These calculated values have been blurred a little, so none is exact.

For the (-/2-) thermodynamic transition level below the conduction band edge of C on N's site next to a vacancy of N in beta-Si3N4 (P63/m), approximate HSE06 yields 2.29 eV.
The approximate r2SCAN result for the strongest segregation energy of a solid solution of chromium in ruthenium at a temperature of 450 K is -0.3 eV.
Q: What is the approximate r2SCAN ΔE_seg (bulk Si → interface) for Cu in an interfacial interstitial site of the Ge-on-Si(110) heterostructure (0.8×10¹⁴ cm⁻²) (remark: another sort of site lies lower)? A: 0.1 eV.
For the hole injection barrier of a P4/mmm TiAl (001)/I4₁/amd HfSiO₄ (100) Schottky contact (remark: this method failed a lab check: a barrier's change between two metals on one substrate), approximate r²SCAN+rVV10 with HSE06 band edges yields 4.3 eV.
Entry for C on N's site next to Li on Al's site in wurtzite AlN (P63mc) (remark: C_N–Li_Al can rearrange into a lower defect): approximate r2SCAN lowest total energy found for defects 3.08 Å apart minus that of the nearest pair in the -3 charge state = about -0.7 eV.
With exchange and correlation described by approximate LDA (VASP, on a learned potential's structure, grain ang: 14, mesh ang: 30, relaxed ang: 9), the segregation energy normalized by the number of defects for a 2-fold supercell of the molybdenum Σ3(111) grain boundary containing interstitial carbon at position 1 is -2.7 eV.
